Estimates, from a fitted model

# ML-estimated band gap [eV]; ML-estimated shear modulus μ [GPa]
Pb0.96Hg0.04Te: 0.30, 23.0
Rb3ZnBr5: 5.42, 6.6
Al7Cd3GaAg2S16: 3.24, 21.5
Sb0.15Sn0.85O2: 3.88, 94
Sr1.8La0.2MnO4: 1.71, 72
Fd-3m Fe1.76Ge1.24O4: 2.12, 67
Zn0.7Te0.77In0.23P0.3: 1.51, 23.9
ZnIn2Te3.6Sr0.4: 0.98, 16.0
ErV2HoO8: 3.64, 53
Hf0.01Zr0.99SiO4: 7.11, 106
NSI0.94Cl0.06: 2.32, 6.5
Cu7B6WSeO18: 2.50, 29.7
I-4 Cu1.89Ag0.11ZnSnS4: 1.49, 29.1
Ca2CuTe2Cl2: 1.35, 13.4
Cs2Rb3NdNi2Br12: 2.41, 7.1
Tl0.8In0.94Sn0.06Se2: 1.68, 13.6